Estimated by a model fitted to DFT

Within ML-predicted r2SCAN+rVV10, CsCl-type ThTe (100) on a tetragonal FeGa3 (001) substrate (remark: this method failed a lab check: work of separation) is found to have an ideal work of separation (W_sep) of 3.39 J/m2.